Estimates for ideal, clean interfaces

When NbBO4(100) covered by YSi(001) is calculated with ML-r2SCAN+rVV10 (remark: this method failed a lab check: work of separation), the work per unit area to separate the interface into two free surfaces is 2.2 J/m².
We ran ML-r2SCAN+rVV10 on Ba2CaWO6(110) covered by Tl(0001) (remark: this method failed a lab check: work of separation) and found that its work per unit area to separate the interface into two free surfaces is 0.6 J/m².
When Rb2Te(111) covered by Ir(100) is calculated with ML-r2SCAN+rVV10 (remark: this method failed a lab check: work of separation), the work per unit area to separate the interface into two free surfaces is 1.2 J/m².
We ran ML-r2SCAN+rVV10 on Pm-3m ScF3(110) on Fm-3m LiI(100) and found that its work per unit area to separate the interface into two free surfaces is 0.5 J/m².
When cubic PbTiO3(100) covered by CaIn2P2(10-12) is calculated with ML-r2SCAN+rVV10, the work per unit area to separate the interface into two free surfaces is 1 J/m².
We ran ML-r2SCAN+rVV10 on VTc(111) covered by AuZn(100) and found that its work per unit area to separate the interface into two free surfaces is 3.9 J/m².
We ran ML-r2SCAN+rVV10 on ZnSnP2(110) covered by Bi2S3(100) and found that its work per unit area to separate the interface into two free surfaces is 0.5 J/m².
We ran ML-r2SCAN+rVV10 on TaS2(0001) covered by AuZn(110) and found that its work per unit area to separate the interface into two free surfaces is 0.9 J/m².
When P-3m1 ZrTe2(0001) on I4/mcm Fe2B(101) is calculated with ML-r2SCAN+rVV10, the work per unit area to separate the interface into two free surfaces is 0.9 J/m².
When ZrMo2(111) covered by CoPt(001) is calculated with ML-r2SCAN+rVV10, the work per unit area to separate the interface into two free surfaces is 5.3 J/m².
When CaCd2As2(0001) covered by TaNi3(010) is calculated with ML-r2SCAN+rVV10 (remark: this method failed a lab check: work of separation), the work per unit area to separate the interface into two free surfaces is 2.4 J/m².
We ran ML-r2SCAN+rVV10 on P63/mmc MoTe2(0001) on P-4m2 InGaSb2(001) [zincblende (100)] and found that its work per unit area to separate the interface into two free surfaces is 0.3 J/m².
When Ba2ZnAs2(110) covered by HfRu(111) is calculated with ML-r2SCAN+rVV10 (remark: this method failed a lab check: work of separation), the work per unit area to separate the interface into two free surfaces is 1.6 J/m².
When a TiAl(101) coating on HfC(001) is calculated with ML-r2SCAN+rVV10 (remark: this method has passed no lab check, and failed one on pairs that react), the reversible work per unit area to separate the interface into two free surfaces is 2.5 J/m².
When Be(0001) covered by Cu2GeTe3(010) is calculated with ML-r2SCAN+rVV10, the work per unit area to separate the interface into two free surfaces is 1 J/m².
When CuMnAs(100) covered by Pt(111) is calculated with ML-r2SCAN+rVV10, the work per unit area to separate the interface into two free surfaces is 3.8 J/m².
We ran ML-r2SCAN+rVV10 on F-43m NiMnSb(100) on Fm-3m LaSe(100) and found that its work per unit area to separate the interface into two free surfaces is 2.2 J/m².
When Fe3Al(110) covered by WC(10-10) is calculated with ML-r2SCAN+rVV10, the work per unit area to separate the interface into two free surfaces is 5.1 J/m².
We ran ML-r2SCAN+rVV10 on AuSn(0001) covered by SrRuO3(010) and found that its work per unit area to separate the interface into two free surfaces is 1.5 J/m².
When ScS(100) covered by Cr2AlC(0001) is calculated with ML-r2SCAN+rVV10, the work per unit area to separate the interface into two free surfaces is 2.4 J/m².
We ran ML-r2SCAN+rVV10 on BAsO4(100) covered by HgCdTe2(112) [zincblende (110)] and found that its work per unit area to separate the interface into two free surfaces is 0.4 J/m².
We ran ML-r2SCAN+rVV10 on NaHoS2(10-14) covered by ThTe(110) (remark: this method failed a lab check: work of separation) and found that its work per unit area to separate the interface into two free surfaces is 1.1 J/m².
When I-4 Ni3P(101) on C2/c Cu6Sn5(110) is calculated with ML-r2SCAN+rVV10, the work per unit area to separate the interface into two free surfaces is 2.6 J/m².
When ZnAl2S4(100) covered by TiC(100) is calculated with ML-r2SCAN+rVV10 (remark: this method failed a lab check: work of separation), the work per unit area to separate the interface into two free surfaces is 0.8 J/m².
When a La(001) coating on B-terminated VB2(0001) is calculated with ML-r2SCAN+rVV10 (remark: this method has passed no lab check, and failed one on pairs that react), the reversible work per unit area to separate the interface into two free surfaces is 4 J/m².
We ran ML-r2SCAN+rVV10 on Fm-3m PtSn2(111) on P-31m SrSb2O6(11-20) (remark: this method failed a lab check: work of separation) and found that its work per unit area to separate the interface into two free surfaces is 1 J/m².
When Ca2Si(011) covered by TiSi(110) is calculated with ML-r2SCAN+rVV10 (remark: this method failed a lab check: work of separation), the work per unit area to separate the interface into two free surfaces is 1.8 J/m².
When BP(100) covered by CdTe(110) is calculated with ML-r2SCAN+rVV10, the work per unit area to separate the interface into two free surfaces is 1.2 J/m².
We ran ML-r2SCAN+rVV10 on Cu(100) covered by Hf3Si2(111) and found that its work per unit area to separate the interface into two free surfaces is 3.3 J/m².
When La2O2Te(101) covered by tetragonal HfO2(101) is calculated with ML-r2SCAN+rVV10, the work per unit area to separate the interface into two free surfaces is 0.8 J/m².
We ran ML-r2SCAN+rVV10 on AgBr(110) covered by Pt2Si(112) (remark: this method failed a lab check: work of separation) and found that its work per unit area to separate the interface into two free surfaces is 1.3 J/m².
When La2O2Te(102) covered by Ni2B(101) is calculated with ML-r2SCAN+rVV10 (remark: this method failed a lab check: work of separation), the work per unit area to separate the interface into two free surfaces is 1.2 J/m².